Q: What does ML-r2SCAN with HSE06 band edges give for C_{As} in chalcopyrite magnesium germanium diarsenide (in the growth that favours it most) (remark: further charges may be stable)?
A: The midgap formation energy is 2.36 eV.